# Learned estimates of DFT results for known or invented materials (not simulated directly)

crystal, theory, γ_int [J/m2]
Ru/O-terminated diamond(110) metal-semiconductor junction, ML-r2SCAN meta-GGA, 2.78
La2Sb/Si(111) metal-semiconductor junction, ML-r2SCAN meta-GGA, -0.09
Y5Sn3 on GaP(001), ML-r2SCAN meta-GGA, -0.69
CaAu5 on GaN(000-1), ML-r2SCAN meta-GGA, 0.75
Cr3Ge on AlGaAs2(110), ML-r2SCAN meta-GGA, 1.81
NiP/diamond(111) metal-semiconductor junction, ML-r2SCAN meta-GGA, 3.31
Er5Si3/β-Ga2O3(010) metal-semiconductor junction, ML-r2SCAN meta-GGA, -2.87
RhPb2 on InGaAs2(110), ML-r2SCAN meta-GGA, 0.50
In/F-terminated diamond(110) metal-semiconductor junction, ML-r2SCAN meta-GGA, -4.42
PtGe2 on 4H-SiC(0001), ML-r2SCAN meta-GGA, 1.35
PtAl2/InAlAs2(001) metal-semiconductor junction, ML-r2SCAN meta-GGA, 0.94
ScCu2Ga/α-Ga2O3(11-20) metal-semiconductor junction, ML-r2SCAN meta-GGA, -2.90
TiS on AlGaN2(000-1), ML-r2SCAN meta-GGA, -0.17
FeAl on SiGe(110), ML-r2SCAN meta-GGA, 0.87
AuCu3/ZnSe(001) metal-semiconductor junction, ML-r2SCAN meta-GGA, 1.01
Ga/InAlP2(001) metal-semiconductor junction, ML-r2SCAN meta-GGA, 0.32